Machine-learning estimates, not calculations

ML-predicted r2SCAN+rVV10 predicts that Al (111) on a HfMo2 (110) substrate has a work per unit area to separate the interface into two free surfaces of 4.19 J/m².
ML-predicted r2SCAN+rVV10 predicts that P-6m2 WC(10-10) on Fm-3m HoAs(100) has a work per unit area to separate the interface into two free surfaces of 2.13 J/m².
ML-predicted r2SCAN+rVV10 gives Pd(001) on TiAl-ended Ti3AlN(001) (antiperovskite structure) (remark: this method has passed no lab check, and failed one on pairs that react) a reversible work per unit area to separate the interface into two free surfaces of 4.58 J/m².
ML-predicted r2SCAN+rVV10 predicts that Ce (001) on a NaCl (001) substrate (remark: this method failed a lab check: a work of adhesion's change between two substrates) has a reversible work per unit area to separate the interface into two free surfaces of 0.38 J/m².